(100) cubic Au₃BeCa₂ surface in P4₃32 by ML-r2SCAN => work function Φ 3.24 eV